ML-r2SCAN gives a (101̄7)-oriented surface of PdCu₂Ba in R3̄m a tensile surface stress τ averaged over in-plane directions of 0.52 N/m.
ML-r2SCAN gives NaAgSb₂Se₄ in P1 a crystal binding energy relative to isolated atoms of 2.82 eV atom⁻¹.
ML-HSE06 gives Sc₃InO₆ in R3 a predicted minimum direct band gap of 5.73 eV.
ML-r2SCAN predicts that V_Si (q = 0) in AlMnSi₂ in P2₁/m (Si-rich) has a net magnetic moment change Δμ of 0.42 Bohr magnetons.
ML-HSE06 + spin-orbit coupling gives aluminum arsenide/Zn₀.₄₃₇₅Cd₀.₅₆₂₅S (substrate: GaAs(001)) a predicted band gap of AlAs of 2.00 eV.
ML-HSE06 gives Mo_Hf in Mo₂Ti₃HfLa₂O₁₇ in C2/m (remark: further charges may be stable) an Ec − ε(0/-) of 0.84 eV.
ML-r2SCAN predicts that Ag6Bi in C222 has a reflectance at a wavelength of 650 nm of 73.0 %.
ML-r2SCAN+rVV10 with HSE06 band edges gives a film of fcc palladium(111) on cubic beryllium selenide (110) (remark: this method failed a lab check) a hole Schottky barrier of 1.58 eV.